Neural-network predictions for real and hypothetical materials (not simulated directly).

- amorphous S38Ge37Si25: an ML model of a learned potential density 3.0 g/cm³